Surrogate-model predictions

At the ML-predicted r2SCAN+rVV10 level, tetragonal Nb<sub>4</sub>N<sub>5</sub>(001) on orthorhombic RuSb<sub>2</sub>(101) (remark: this method failed a lab check: work of separation) shows a work of separation of 1.6 J/m².
At the ML-predicted r2SCAN+rVV10 level, cubic Si(110) on tetragonal Ga<sub>2</sub>AsP(112) [zincblende (110)] shows a work of separation of 2.6 J/m².
At the ML-predicted r2SCAN+rVV10 level, P63/mmc Tm(0001) on Fm-3m Rb2PtCl6(111) (remark: this method failed a lab check: work of separation) shows a work of separation of 2.3 J/m².
At the ML-predicted r2SCAN+rVV10 level, α-Al(110) on cubic Cu<sub>3</sub>Au(100) shows a work of separation of 3 J/m².